Properties predicted by machine learning for materials that may not exist:

Task: estimate the ML-r2SCAN result for a neutral nickel-site vacancy (V_{Ni}) in GaNiNb (F-43m, No. 216) (at the Ni-rich extreme).
Answer: formation energy E_f 2.83 eV

Q: What does ML-r2SCAN give for AgSi12 (R-3, No. 148)?
A: The predicted electronic band gap is 0.00 eV.